Please note that all values here are machine-learned estimates of the indicated method's results, not actual calculations or measurements. Some random noise has been added.

At the ML-predicted r2SCAN level, the film-substrate work of separation (including relaxation, with the impurity remaining on the surface where it is more stable) for Fe(110)/Hf-ended SrHfO3(010) (orthorhombic perovskite structure) with 1.4e15 B atoms per square centimetre between film and substrate (remark: not checked against measurements) is 1.9 J/m².
The relaxed separation work (lower of the values for leaving the impurity on the film or on the substrate) that ML-predicted r2SCAN assigns to Cu(001) on molybdenum disilicide-type MoSi2(001) with 9.8 atoms of C per square nanometre where the two meet (remark: not checked against measurements) is about 1.4 J/m2.
This section concerns Bi(0001) on RuB2(110) (ruthenium diboride structure) with 3.8 Si atoms per square nanometre between them (remark: this method has passed no lab check, and failed one on pairs that react), whose separation energy per unit area (after relaxation, impurity kept on the side that minimizes the energy) in ML-predicted r2SCAN+rVV10 is 0.9 J/m2.
[ML-predicted r2SCAN+rVV10] The film-substrate work of separation (including relaxation, with the impurity remaining on the surface where it is more stable) for CoAl(110)/ε-TaN-type TaN(11-20) with 2.6e14 S atoms per square centimetre between film and substrate (remark: this method has passed no lab check, and failed one on pairs that react) is about 1.1 J/m2.
[ML-predicted r2SCAN+rVV10] The relaxed work of adhesion for the Pd(001)/Sr-ended SrSnO3(010) (orthorhombic perovskite structure) interface after the addition of Cl at 13.8 atoms per nm² (remark: this method failed a lab check: a work of adhesion's change between two substrates) is about 1.0 J/m2.
For K(110) on LaAlO3(11-20) (rhombohedral perovskite structure) with Cl at 8.2 atoms per nm² between them (remark: not checked against measurements), the work of separation (relaxed separated slabs minus the joined interface, per unit area, with the impurity on its preferred side) expected from ML-predicted r2SCAN is 0.47 J/m2.
If ML-predicted r2SCAN is used for the interface between V(110) and LaInO3(100) (orthorhombic perovskite structure) containing C impurities at 1.4e15 cm⁻² (remark: not checked against measurements), the resulting impurity-modified work of separation is about 0.8 J/m2.
According to ML-predicted r2SCAN, the relaxed work of separation for Rh(111) on O-ended PtCoO2(0001) (delafossite structure) with S impurities at 2.1e14 cm⁻² between them (remark: not checked against measurements) equals 1.9 J/m2.
